Surrogate-model predictions

## Cmc21 Zn2PN3(100) on I4/mmm KAgO(101)
surrogate r2SCAN+rVV10 results
W_sep: 0.88 J m⁻²

## NbP(103)/MoC(10-10) interface
surrogate r2SCAN+rVV10 results
W_sep: 3.04 J m⁻²